1L WS<sub>2</sub>/NiTe<sub>2</sub> interface
functional: ML-r²SCAN+rVV10
unrelaxed work of separation: 0.29 J/m²